Machine-learning estimates, not calculations

With ML-predicted HSE06, we obtain for the complex formed by Mn in an interstitial position and substitutional F on the O site (Mn_i–F_O) in monoclinic hafnia (remark: shallow levels aren't counted) a trap level E_t − E_v (2+/3+) of 2.49 eV.

With estimated HSE06, we obtain for the complex formed by substitutional Y on the Ga site and substitutional Ti on the Ga site (Y_Ga–Ti_Ga) in alpha-gallium nitride (remark: shallow levels aren't counted) a trap level E_t − E_v (0/+) of 2.89 eV.

With estimated HSE06, we obtain for the complex formed by Li in an interstitial position and a Bi substitutional (Li_i–Bi_Si) in silicon-I (remark: shallow levels aren't counted) a trap level E_t − E_v (+/2+) of 0.78 eV.

With ML-estimated HSE06, we obtain for the complex formed by substitutional Ga on the Si site and substitutional Au on the Si site (Ga_Si–Au_Si) in 4H-silicon carbide in P63mc (remark: shallow levels aren't counted) a trap level E_t − E_v (-/0) of 0.57 eV.

With estimated HSE06, we obtain for the complex formed by N in an interstitial position and substitutional Ag on the Si site (N_i–Ag_Si) in low quartz (silica) (remark: shallow levels aren't counted) a trap level E_t − E_v (3-/2-) of 6.1 eV.

Calculations on F on O's site next to O on Ti's site in rutile TiO2 in P42/mnm with ML-HSE06 (remark: shallow levels aren't counted) yield a trap level E_t − E_v (+/2+) of 1.11 eV.

Calculations on the complex formed by substitutional Te on the O site and substitutional Sn on the Zn site (Te_O–Sn_Zn) in zincite (zinc oxide) with estimated HSE06 (remark: shallow levels aren't counted) yield a trap level E_t − E_v (0/+) of 2.45 eV.

With ML-predicted HSE06, we obtain for the complex formed by substitutional Sn on the Zr site and substitutional Sc on the Zr site (Sn_Zr–Sc_Zr) in zircon (ZrSiO4) (remark: shallow levels aren't counted) a trap level E_t − E_v (-/0) of 0.58 eV.

Calculations on the complex formed by Fe in an interstitial position and Cr in an interstitial position (Fe_i–Cr_i) in cubic indium(III) oxide with ML-predicted HSE06 (remark: shallow levels aren't counted) yield a trap level E_t − E_v (3+/4+) of 1.3 eV.

Calculations on the complex formed by a missing Sn atom and substitutional Si on the O site (v_Sn–Si_O) in romarchite (tin monoxide) with surrogate HSE06 (remark: shallow levels aren't counted) yield a trap level E_t − E_v (2+/3+) of 0.38 eV.

Calculations on As on O's site next to B on Al's site in alpha-Al2O3 in R-3c with ML-estimated HSE06 (remark: shallow levels aren't counted) yield a trap level E_t − E_v (-/0) of 3.62 eV.

With ML-predicted HSE06, we obtain for the complex formed by N in an interstitial position and substitutional Mn on the Mg site (N_i–Mn_Mg) in rock salt magnesium oxide (remark: shallow levels aren't counted) a trap level E_t − E_v (+/2+) of 1.57 eV.